MoTl3YbP7O24 [P1, No. 1]
functional: ML-r2SCAN
remark: without LO-TO splitting
highest optical phonon frequency at Γ: 1273 cm⁻¹